Estimated by a model fitted to DFT

With ML-estimated HSE06, we obtain for a nearest-neighbor pair of a Ni interstitial and Se replacing an O atom in ferroelectric orthorhombic HfO2 (remark: shallow levels aren't counted) a position of the +4/+2 level above the VBM of 1.4 eV. Calculations on the Zn_Si-Cl_i pair in diamond cubic Si (Fd-3m) with estimated HSE06 (remark: shallow levels aren't counted) yield a +1/0 level, VBM-referenced of 0.2 eV. Calculations on a defect pair of vanadium at an interstitial site and a substitutional Sn impurity at the Ga site in indium gallium zinc oxide (InGaZnO4) (P2/m, No. 10) (ordered alloy) with ML-estimated hybrid DFT (HSE06) (remark: shallow levels aren't counted) yield a transition level above valence band (+2/+1) of 2.41 eV. With ML-predicted HSE06, we obtain for a nearest-neighbor pair of zinc substituting for aluminum and iron substituting for aluminum in wurtzite AlN (remark: shallow levels aren't counted) a +1/0 ionization level above the VBM of 0.23 eV. Calculations on Ba on Hf's site next to Li on Zr's site in HfZrO4 (Pc) (an ordered alloy) with ML-predicted HSE06 (remark: shallow levels aren't counted) yield a transition level above valence band (0/-1) of 1.09 eV. Calculations on an extra, interstitial F atom beside F in place of one O atom in monoclinic Ga2O3 with surrogate HSE06 (remark: shallow levels aren't counted) yield a E(+2/+1) − E_VBM of 0.26 eV. Calculations on a Si vacancy paired with interstitial Na in 3C-SiC with ML-predicted HSE06 (remark: shallow levels aren't counted) yield a location of ε(0/-1) above the valence band edge of 1.81 eV. With ML-estimated HSE06, we obtain for interstitial Mn immediately neighbouring an interstitial Be atom in hafnon, HfSiO4 (remark: shallow levels aren't counted) a +1/0 level, VBM-referenced of 5.09 eV. Calculations on a nearest-neighbor pair of arsenic on the oxygen site and aluminum replacing a silicon atom in α-quartz SiO2 (P3221) with ML-HSE06 (remark: shallow levels aren't counted) yield a transition level above valence band (0/-1) of 4.13 eV. Calculations on Fe substituting for Al paired with a Fe atom occupying an Al site in α-Al2O3 with estimated HSE06 (remark: shallow levels aren't counted) yield a 0/-1 level relative to the VBM of 4.16 eV. With surrogate HSE06, we obtain for one Na atom in place of a host Ga atom and Li at a site normally held by Ga on neighbouring sites in zinc-blende GaAs (F-43m) (remark: shallow levels aren't counted) a thermodynamic -2/-3 level above the valence band of 0.81 eV. Calculations on a vacancy on the O sublattice directly beside the Sb_La substitutional defect in rhombohedral LaAlO3 with ML-estimated HSE06 (remark: shallow levels aren't counted) yield a +4/+2 ionization level above the VBM of 2.74 eV. Calculations on interstitial Cr next to interstitial N in wurtzite ZnO with surrogate HSE06 (remark: shallow levels aren't counted) yield a transition level above valence band (+2/+1) of 1.25 eV. Calculations on the 1NN complex of the B-on-Ge substitution with the Si-on-O substitution in argutite (GeO2) with estimated HSE06 (remark: shallow levels aren't counted) yield a E(+5/+3) − E_VBM of 1.31 eV. Calculations on the Ag_Si-Hf_Si pair in β-Si3N4 with surrogate HSE06 (remark: shallow levels aren't counted) yield a transition level above valence band (+1/0) of 0.13 eV. Calculations on the Si_Zr-Be_i complex in monoclinic ZrO2 (P21/c) with surrogate HSE06 (remark: shallow levels aren't counted) yield a (+2/0) level measured from the valence band maximum of 3.95 eV.